ML-r2SCAN predicts that a Sr4Mg5CrRe2N12(010) slab [Pmn21, #31] has an occupied surface-state energy relative to the VBM of 0.186 eV.
ML-r2SCAN gives MnFeSe4 [P-1] a Poisson's ratio σ of 0.267.
ML-r2SCAN+rVV10 predicts that the KTaO3(110)/AlAs(110) interface has a shortest interfacial contact distance of 1.83 Å.
ML-optB86b-vdW predicts that YMg2ScS5 [P-3m1] has a predicted smallest direct gap of 2.20 eV.